Approximate values from a learned model for possibly hypothetical materials (not first-principles results).

At the ML-DFT-r2SCAN level, Cr1 O6 Tb1 Te1 (Cc) (remark: 4f moments left out) shows a largest local spin moment inside an integration sphere of 2.28 Bohr magnetons.

According to ML-r2SCAN + SOC, Cs4AuI3 (Cmmm) has a valence-band spin-splitting constant of 0.0000 eV Å.

At the ML-DFT-r2SCAN level, Ag1 F6 Rb1 Tl1 (Cm) (temperature: 300 K) shows a heat capacity at constant volume (C_v) of 2.15 MJ/(m³ K).

According to ML-DFT-r2SCAN, Co4 Hf1 Sc8 Sr3 (Cm) has a σ_abs/V for a small spherical nanoparticle in water at λ = 400–700 nm of 18.5 μm²/μm³.

According to ML-DFT-r2SCAN, B1 Pd3 Pt1 (Imma) has a spectral extent of optical hyperbolicity of 0.000 eV.

According to ML-DFT-r2SCAN, PoO2 (polonium dioxide) (Ima2) has a max. thickness-shear k² of 27.7 %.

According to ML-r2SCAN+rVV10, Nb2 S2 Se4 W1 (R3m) has a CIELAB lightness L* of 65.2.

At the ML-DFT-r2SCAN level, Hf2 Ni1 Ta3 (R-3m) shows a σ_abs/V for a small spherical nanoparticle in water at λ = 400–700 nm of 13.8 μm²/μm³.

According to ML-DFT-r2SCAN, Ca2 Fe1 (Pnma) has an imaginary part of the interband dielectric function at 0.5 eV of 48.

According to ML-DFT-r2SCAN, F1 Na4 (Cmcm) has a R(633 nm) of 82.4 %.

According to ML-r2SCAN+rVV10, C7H4S3 (C2/c) has an electron effective mass along the c axis of 3.3 m₀.

According to ML-r2SCAN shifted to the HSE06 gap, TiNF (P21/c) has a theoretical maximum power conversion efficiency of a 0.5 μm thick solar cell from direct absorption of 10.2 %.

According to ML-DFT-r2SCAN, Cr3 Ni6 Rh2 (P-1) has a largest local spin moment inside an integration sphere of 2.55 Bohr magnetons.

According to ML-r2SCAN+U and PBEsol+U, Nb1 O3 Tl1 (C2221) has a largest piezoelectric shear constant d of 33.6 pC/N.

At the ML-DFT-r2SCAN level, Sb2TeO (R3m) shows a largest principal plasma frequency of 1.47 eV.

At the ML-DFT-r2SCAN level, Al5 Sc1 (P-62m) shows a σ_abs/V for a small spherical nanoparticle in water at λ = 700–1350 nm of 2.39 μm²/μm³.

According to ML-DFT-r2SCAN, NaTi4Co5 (P4/mmm) has a R(650 nm) of 49.1 %.

According to ML-r2SCAN shifted to the HSE06 gap, Ag1 In1 Mg2 Se4 (Cm) has an absorption threshold for vertical transitions at α = 1 μm⁻¹ of 1.23 eV.

According to ML-r2SCAN with HSE06 band edges, a lanthanum-for-zinc substitution (LaZn) in ZnMoO4 (zinc molybdate) (P2/c) (in the growth environment that most promotes this defect) (remark: further charges may be stable) has a ΔE_f(q = 0) with the Fermi energy at the VBM of 1.76 eV.

According to ML-DFT-r2SCAN, In1 Zr1 (P-3m1) has a σ_abs/V for a small spherical nanoparticle in water at λ = 400–700 nm of 12.7 μm²/μm³.

According to ML-r2SCAN+rVV10, Na(110) on top of BN(0001) (layered boron nitride type) (remark: this method failed a lab check) has a W_ad (capped at 2γ_metal) of 0.230 J m-2.

At the ML-r2SCAN+rVV10 level, F14H18Ag2Cl4N2 (P21/c) shows a stiffness matrix element C12 of 18 GPa.

At the ML-r2SCAN+rVV10 level, the rock-salt KF(100)/cubic Ge(111) interface shows an interfacial dipole of -1.98 eV.

At the ML-r2SCAN+rVV10 level, the orthorhombic ScAlN2(010) [wurtzite (10-10)]/hexagonal InN(11-20) interface shows a closest atomic contact across the interface of 2.09 Å.